1. (201) Sm2Cu2Pb surface (space group No. 127): ML-RPBE RPBE-calculated adsorption energy E_ads for OH -1.66 eV
2. non-crystalline Al0.64Mg0.15Si0.13K0.08O1.41: ML-r²SCAN+rVV10 (remark: a learned potential made the glass) E 109 GPa
3. In0.1875Al0.8125As0.6875P0.3125/Hg0.5Zn0.1875Cd0.3125Se on AlAs0.0625P0.9375(110): ML-HSE06 + spin-orbit coupling (remark: this method failed a lab check) valence band offset of the first layer with respect to the second layer -0.24 eV
4. (201) Ca3SbAs surface (space group No. 83), from the bulk band edges: ML-HSE06 ionization potential (IP) 3.59 eV
5. Ho2PtIn (space group P4/mmm): ML-r2SCAN K0 85 GPa
6. copper(II) metasilicate (CuSiO3) (space group No. 127), vacancy-mediated O self-diffusion, path: the easiest: ML-r²SCAN+U on a learned potential's paths E_mig 0.96 eV
7. 4H-SiC–a-La0.7B0.3O1.29N0.14 interface: ML-r²SCAN with hybrid band edges (remark: a learned potential made the glass; this method failed a lab check) conduction band offset of the insulator with respect to the semiconductor 0.62 eV
8. non-crystalline Al0.61La0.31Si0.08O1.54: ML-r²SCAN+rVV10 (remark: a learned potential made the glass) E 101 GPa
9. InGaAs (81.25% In)/In0.625Al0.1875Ga0.1875As0.75Sb0.25, coherently strained to (001)-oriented AlSb: ML-HSE06 + spin-orbit coupling (remark: this method failed a lab check) valence band offset of the first layer with respect to the second layer -0.09 eV
10. non-crystalline Zn0.52In0.25Sn0.13Ga0.1O1.305: ML-r2SCAN (remark: a learned potential made the glass) low-frequency dielectric constant 14.3
11. BaFeNbO5 (space group No. 15): ML-r2SCAN electron effective mass 3.7 m_e
12. crystalline W on a-ZrO2, with 7 O/nm² at the interface: ML-r2SCAN (remark: a learned potential made the glass) unrelaxed interfacial separation energy per unit area 3.00 J/m2
13. (100) MnCr2Sb4O12 surface (space group No. 2): ML-BEEF-vdW, on RPBE's structures BEEF-vdW adsorption energy of HCOO -1.04 eV
14. KCr3S3 (space group Fmmm): ML-r2SCAN K0 28.4 GPa
15. amorphous SiO2/HfO2 with an oxide layer of 75% Ta and 25% Ag: ML-r2SCAN (remark: a learned potential made the glass; this method failed a lab check; the HfO2 is largely crystalline) ΔVt -0.496 V
16. PtSb/InAlAs2(001) metal-semiconductor junction: ML-r2SCAN interfacial energy per unit area (γ_int) 0.61 J/m2